# Neural-network predictions for known or invented materials (not simulated directly)

compound & symmetry & case & theory & remark & result \\
\hline
In0.0625Al0.75Ga0.1875N/gallium nitride, strained to In0.3125Al0.6875N (0001) & - & - & ML-HSE06 + SOC & this method failed a lab check & conduction band step from In0.0625Al0.75Ga0.1875N to GaN -0.67 eV \\
monoclinic LaAuS2 & Pm & - & ML-r2SCAN+rVV10 & - & effective mass of holes 0.72 m_0 \\
Mn2AgMg6 & C2/m & - & ML-r²SCAN & - & plasma frequency ω_p 4.33 eV \\
rhombohedral Zn2InCr3Se8 & R-3m & - & ML-r2SCAN and HSE06 & - & static relative permittivity 12.2 \\
ZnS1−xTex (x = 0.9375)/gallium antimonide, strained to InP (110) & - & - & ML-HSE06 + SOC & this method failed a lab check & valence band step from GaSb to ZnS0.0625Te0.9375 -0.91 eV \\
monoclinic Sc4AlAsTe2 & P2/m & - & ML-r²SCAN & - & predicted bandgap energy 0.00 eV \\
rhombohedral Al6Ge5(11-20)/cubic ceria(110) heterojunction & - & - & ML-r2SCAN+rVV10 with HSE06 band edges & - & valence band step from CeO2 to Al6Ge5 2.64 eV \\
amorphous indium germanium zinc aluminum oxide (Ge/(In+Ge+Zn+Al) = 0.25, Zn/(In+Ge+Zn+Al) = 0.11, Al/(In+Ge+Zn+Al) = 0.08) & - & - & ML-r2SCAN+rVV10 & a learned potential made the glass & density 5.91 g/cm³ \\
iron in molybdenum at 650 K & - & - & ML-r²SCAN & - & intergranular segregation free energy -0.63 eV \\
tetragonal ZnAg5Sb & P4/mmm & - & ML-r²SCAN & - & plasma frequency ω_p 6.80 eV \\
amorphous SiO2/HfO2 with an oxide layer of 50% Na and 50% B & - & - & ML-r²SCAN & a learned potential made the glass; this method failed a lab check; the HfO2 is largely crystalline & change in threshold voltage -1.099 V \\
monoclinic AgIrPt3Rh & P2/m & - & ML-r²SCAN & - & predicted bandgap energy 0.00 eV \\
Ca3Au/silicon(111) stack, with Ir segregated at the interface & - & - & ML-r2SCAN with HSE06 band edges & this method failed a lab check & barrier height Φ_Bn 0.51 eV \\
triclinic Li6Sc2TlF13 & P-1 & - & ML-r²SCAN & - & predicted bandgap energy 5.58 eV \\
rhombohedral Zn4Cd4As3PI3Br & R-3m & - & ML-HSE & - & predicted bandgap energy 1.81 eV \\
orthorhombic Sr3As4Se4 & Pmn21 & - & ML-r2SCAN+rVV10 & - & predicted bandgap energy 1.13 eV \\
rhombohedral Sr2Mg2Zn15 & R-3m & single Mg ↔ Zn site swap, charge: 0 & ML-r²SCAN & - & site-exchange energy for two neighboring atoms -0.04 eV \\
C5H8ClNO3 & P212121 & - & ML-r2SCAN, quasi-harmonic to first order & - & α_V/3 at 300 K (r2SCAN) 23.9 ppm/K \\
a-Si–As–Se–S (11 at.% Si, 12 at.% As, 47 at.% Se and 30 at.% S) & - & - & ML-HSE & a learned potential made the glass & predicted band gap (tail states excluded) 2.61 eV \\
Y in Rh at 900 K & - & - & ML-r²SCAN & - & intergranular segregation free energy -1.15 eV \\
Pmc21 AlInN2(010) [wurtzite (10-10)] on Cmc21 SrBi2Ta2O9(100) & - & - & ML-r2SCAN+rVV10 with HSE06 band edges & - & valence band step from SrBi2Ta2O9 to AlInN2 1.14 eV \\
monoclinic LiMo2O2(P2O7)2 & P21/c & at 300 K & ML-r2SCAN+U & - & lattice thermal conductivity without isotope scattering 1.35 W/(m·K) \\
monoclinic ordered Sr2Si0.5Sn0.5Se4 & P21 & - & ML-r2SCAN+rVV10 & - & predicted bandgap energy 2.06 eV \\
amorphous indium germanium tin oxide (Ge/(In+Ge+Sn) = 0.37, Sn/(In+Ge+Sn) = 0.09) & - & - & ML-r2SCAN+rVV10 & a learned potential made the glass & Young's modulus of elasticity 97 GPa \\
rhombohedral rhodium trifluoride (01-12)/trigonal BaMg2Sb2(0001) heterojunction, lattice match 2 & - & - & ML-r2SCAN+rVV10 with HSE06 band edges & - & valence band step from BaMg2Sb2 to RhF3 -1.59 eV \\
Y3LaO & Pm-3m & - & ML-r2SCAN+rVV10 & - & formation enthalpy -1.20 eV per atom \\
rhombohedral CaFeHg6Zr8O24 & R3 & - & ML-r²SCAN & - & high-frequency dielectric constant ε_∞ (r2SCAN) 5.66 \\
trigonal CaAg2Cl4 & P-3m1 & - & ML-r²SCAN & - & effective mass of holes 3.4 m_0 \\
interface between gold(111) and ruthenium diboride (210) & - & - & ML-r2SCAN+rVV10 & this method failed a lab check & work of separation 2.53 J/m2 \\
orthorhombic LaSmZr2O7 & Imma & Al substitutional on Sm & ML-HSE & further charges may be stable; 4f levels left out & (0/-1) charge transition level above the VBM 4.63 eV \\
HgTe & P63mc & (11-20) surface & ML-GGA-PBEsol & - & surface energy γ 0.17 J/m2 \\
monoclinic HfFe3As4 & Pm & - & ML-r²SCAN & - & predicted bandgap energy 0.00 eV \\